ML-r2SCAN+rVV10 gives monolayer arsenene on Re(10-10) an unrelaxed interfacial cleavage energy of 3.56 J m-2. ML-r2SCAN+U predicts that a (201̄)-oriented surface of CsRb(NO₃)₂ in C2/c (from the bulk band edges) has an ionization energy of 6.44 eV. ML-r2SCAN+rVV10 predicts that Al(001) on YTaO4(010) (M′-fergusonite structure) (remark: this method failed a lab check) has a work of separation W_sep of 0.62 J m-2. ML-r2SCAN+rVV10 gives Al3Sc(111) on ZrN(001) (rock salt structure) (remark: this method failed a lab check) a work of separation W_sep of 1.91 J m-2. ML-r²SCAN gives Ba₃Au₂O₆ in I4/mmm a r2SCAN electronic dielectric constant of 5.04. ML-PBE0 predicts that Sr₆HfO₈ in Fm3̄m has a static relative permittivity of 13.5. ML-r²SCAN predicts that a (311̄)-oriented surface of Sr₂ZnTeO₆ in C2/m (from the bulk band edges) has an ionization energy of 6.71 eV. ML-r²SCAN gives a (001)-oriented surface of LiNiNbO₄ in P4₃22 (from the bulk band edges) an ionization energy of 6.23 eV. an ML model of the study of adsorption in HSE06 (starting from r2SCAN's structures) predicts that a (010)-oriented surface of Sr₃Sc₂P₄ in C2/c has an adsorption energy E_ads of S at the HSE06 level of -1.51 eV. ML-r²SCAN predicts that Zn₃MnBi₈Te₁₆ in P4̄2₁c has an incompressibility of 27.6 GPa. ML-r²SCAN predicts that Zr₃Ti₂Pd₃₀Pt₅ in C222₁ has a shear modulus of elasticity of 66 GPa. ML-r2SCAN+rVV10 with HSE06 band edges gives a MgTiO₃(101̄4)/MgO(100) stack a VBO (MgTiO₃ relative to MgO) of -1.02 eV. ML-r2SCAN+rVV10 gives amorphous Hf50Zr40Ti10 oxynitride with 40% N (remark: a learned potential made the glass) a density (d) of 7.69 g cm⁻³. ML-r²SCAN gives a neutral missing sulfur atom (VS) in PdS (palladium sulfide) in P4₂/m (S-rich chemical potentials) an energy of formation of 2.93 eV. ML-r2SCAN+U gives a (110)-oriented surface of AlCrS₄ in P2₁/c an ionization energy of 5.84 eV. ML-r²SCAN predicts that amorphous Hf₀.₅₅Al₀.₃La₀.₁₅O₁.₇₇₅ (remark: a learned potential made the glass) has a static relative permittivity ε_r of 17.2. ML-r²SCAN predicts that BaFe₂Ni₂Sb₁₂ in Im3̄ has a formation enthalpy of -0.20 eV/atom. ML-r2SCAN with HSE06 band edges predicts that interstitial magnesium (Mgᵢ) in benitoite-type BaSnSi₃O₉ (under the most favorable growth conditions for the defect) (remark: further charges may be stable) has a formation energy ΔE_f with the Fermi level at the center of the bandgap of 1.22 eV. ML-r²SCAN predicts that GdCu9In2 in P4/mmm has a formation enthalpy of -0.08 eV/atom. ML-r²SCAN predicts that TaOs₂Au₉ in P4/mmm has a shear modulus of elasticity of 36.1 GPa. ML-PBEsol+SOC predicts that Ni2Si in Fm-3m has a room-temperature resistivity of 6.8 micro-ohm cm. ML-r2SCAN+rVV10 gives a (112̄0)-oriented surface of Ge₈BiSbTe₈ in R3̄c an ionization energy of 4.58 eV. ML-r²SCAN predicts that a neutral O vacancy in CaTa2Nb2O11 in P-1 (O-rich) has an energy of formation of 5.61 eV. ML-r²SCAN gives CdCu₂GeWS₆ in I4̄ an α_V/3 at room temperature of 8.3 ×10⁻⁶ K⁻¹. ML-r²SCAN gives a crystalline MoYN₂ gate electrode on a-HfO₂ (remark: a learned potential made the glass) a work of separation with slabs frozen at the interface geometry of 2.48 J m-2. ML-r²SCAN predicts that a largely disordered MoPb gate electrode on a-ZrO₂ (remark: a learned potential made the glass; this method failed a lab check) has an EWF of 4.09 eV. ML-r²SCAN predicts that Pm5As3 in I4/mcm (remark: 4f levels left out) has an estimated bandgap energy of 0.00 eV. ML-r²SCAN gives MoBiO in Pmn2₁ (remark: without LO-TO splitting) a highest-frequency Γ mode without LO–TO splitting of 516 cm-1. ML-r2SCAN+rVV10 gives a TaN(112̄0) [P6̄2m]/Hf₃Te₂(001) junction (remark: this method failed a lab check) a work of separation W_sep of 0.50 J m-2. ML-r²SCAN predicts that a (110)-oriented surface of FrH₂AsO₄ in Fdd2 (from the bulk band edges) has an ionization energy of 6.78 eV. ML-r2SCAN+rVV10 gives a TbHg(111)/Ba₃V₂O₈(0001) junction (remark: this method failed a lab check) a work of separation W_sep of 1.33 J m-2. ML-r2SCAN+rVV10 with HSE06 band edges predicts that R-3m Bi2Te3(0001) on P42/mnm TiO2(100) has a VBO (Bi₂Te₃ relative to TiO₂) of 2.72 eV.